# Machine-learning estimates for possibly hypothetical materials (not simulated directly)

Q: What does ML-r2SCAN meta-GGA give for rhombohedral Ga2Co7Sc3 (R-3m)?
A: The free-carrier plasma energy without interband screening is 2.35 eV.

Task: estimate the ML-r2SCAN meta-GGA result for tetragonal PdNi2Y3 (P4/mmm).
Answer: density of states at the Fermi level 0.639 per eV per atom